1. amorphous Zr64Co36 oxide: ML-r²SCAN with HSE06's shift (remark: a learned potential made the glass; this method failed a lab check) predicted Tauc gap 4.22 eV
2. a-Te0.44Ge0.3Pb0.26O1.74: ML-r²SCAN with HSE06's shift (remark: a learned potential made the glass; this method failed a lab check) predicted Tauc gap 3.75 eV
3. amorphous Al40La29Y25Hf6 oxynitride with 53% N: ML-r²SCAN with HSE06's shift (remark: a learned potential made the glass; this method failed a lab check) predicted Tauc gap 3.36 eV
4. amorphous Sb41Si10Te49: ML-r²SCAN with HSE06's shift (remark: a learned potential made the glass; this method failed a lab check) predicted Tauc gap 0.66 eV
5. amorphous Si95Hf5 oxynitride with 35% N: ML-r²SCAN with HSE06's shift (remark: a learned potential made the glass; this method failed a lab check) predicted Tauc gap 4.76 eV
6. a-P0.56La0.34Pb0.1O2.01: ML-r²SCAN with HSE06's shift (remark: a learned potential made the glass; this method failed a lab check) predicted Tauc gap 5.85 eV
7. amorphous Hf51Al26Zr23 oxide: ML-r²SCAN with HSE06's shift (remark: a learned potential made the glass; this method failed a lab check) predicted Tauc gap 5.40 eV
8. a-Hf0.46Ta0.33Al0.21O2.06: ML-r²SCAN with HSE06's shift (remark: a learned potential made the glass; this method failed a lab check) predicted Tauc gap 4.94 eV
9. a-Ta0.64B0.36O2.14: ML-r²SCAN with HSE06's shift (remark: a learned potential made the glass; this method failed a lab check) predicted Tauc gap 4.83 eV
10. a-W0.8Si0.12La0.08O2.76: ML-r²SCAN with HSE06's shift (remark: a learned potential made the glass; this method failed a lab check) predicted Tauc gap 4.12 eV
11. amorphous Hf89S11 oxide: ML-r²SCAN with HSE06's shift (remark: a learned potential made the glass; this method failed a lab check) predicted Tauc gap 5.41 eV
12. amorphous Ta81Hf11Nb8 oxide: ML-r²SCAN with HSE06's shift (remark: a learned potential made the glass; this method failed a lab check) predicted Tauc gap 4.57 eV
13. amorphous Hf54Y42Al4 oxide: ML-r²SCAN with HSE06's shift (remark: a learned potential made the glass; this method failed a lab check) predicted Tauc gap 5.52 eV
14. a-Bi0.44Ba0.35Pb0.21O1.22: ML-r²SCAN with HSE06's shift (remark: a learned potential made the glass; this method failed a lab check) predicted Tauc gap 2.90 eV
15. amorphous magnesium tin oxynitride (Sn/(Mg+Sn) = 0.48, N/(N+O) = 0.4): ML-r²SCAN with HSE06's shift (remark: a learned potential made the glass; this method failed a lab check) predicted Tauc gap 2.30 eV
16. amorphous Pb60Mo40 oxide: ML-r²SCAN with HSE06's shift (remark: a learned potential made the glass; this method failed a lab check) predicted Tauc gap 3.55 eV
17. a-Ta0.64La0.2Zr0.16O2.22: ML-r²SCAN with HSE06's shift (remark: a learned potential made the glass; this method failed a lab check) predicted Tauc gap 4.83 eV
18. amorphous Ag4S48Te48: ML-r²SCAN with HSE06's shift (remark: a learned potential made the glass; this method failed a lab check) predicted Tauc gap 0.62 eV
19. amorphous Te39Si37Zr24 oxynitride with 43% N: ML-r²SCAN with HSE06's shift (remark: a learned potential made the glass; this method failed a lab check) predicted Tauc gap 2.96 eV
20. amorphous Mg73Al14La13 oxide: ML-r²SCAN with HSE06's shift (remark: a learned potential made the glass; this method failed a lab check) predicted Tauc gap 5.02 eV
21. a-In0.97Zn0.03Ox: ML-r²SCAN with HSE06's shift (remark: a learned potential made the glass; this method failed a lab check) predicted Tauc gap 1.88 eV
22. amorphous Ge57Ti43 oxide: ML-r²SCAN with HSE06's shift (remark: a learned potential made the glass; this method failed a lab check) predicted Tauc gap 4.56 eV
23. amorphous silicon barium aluminum oxynitride (Ba/(Si+Ba+Al) = 0.13, Al/(Si+Ba+Al) = 0.04, N/(N+O) = 0.45): ML-r²SCAN with HSE06's shift (remark: a learned potential made the glass; this method failed a lab check) predicted Tauc gap 4.99 eV
24. amorphous Al63Ti25Si12 oxide: ML-r²SCAN with HSE06's shift (remark: a learned potential made the glass; this method failed a lab check) predicted Tauc gap 4.38 eV
25. amorphous 87SiO$_{2}$·13TiO$_{2}$: ML-r²SCAN with HSE06's shift (remark: a learned potential made the glass; this method failed a lab check) predicted Tauc gap 5.14 eV
26. amorphous aluminum tellurium zinc oxynitride (Te/(Al+Te+Zn) = 0.32, Zn/(Al+Te+Zn) = 0.22, N/(N+O) = 0.45): ML-r²SCAN with HSE06's shift (remark: a learned potential made the glass; this method failed a lab check) predicted Tauc gap 3.05 eV
27. amorphous Al66B24N10 oxide: ML-r²SCAN with HSE06's shift (remark: a learned potential made the glass; this method failed a lab check) predicted Tauc gap 5.50 eV
28. a-As0.22B0.06Se0.72: ML-r²SCAN with HSE06's shift (remark: a learned potential made the glass; this method failed a lab check) predicted Tauc gap 1.59 eV
29. amorphous zirconium silicon strontium oxynitride (Si/(Zr+Si+Sr) = 0.3, Sr/(Zr+Si+Sr) = 0.26, N/(N+O) = 0.22): ML-r²SCAN with HSE06's shift (remark: a learned potential made the glass; this method failed a lab check) predicted Tauc gap 4.00 eV
30. a-Hf0.69Sc0.11Sr0.11Zr0.09O1.835: ML-r²SCAN with HSE06's shift (remark: a learned potential made the glass; this method failed a lab check) predicted Tauc gap 5.45 eV
31. a-B0.39Y0.38Si0.23O1.615: ML-r²SCAN with HSE06's shift (remark: a learned potential made the glass; this method failed a lab check) predicted Tauc gap 6.49 eV
32. amorphous Sn26In4S70: ML-r²SCAN with HSE06's shift (remark: a learned potential made the glass; this method failed a lab check) predicted Tauc gap 1.48 eV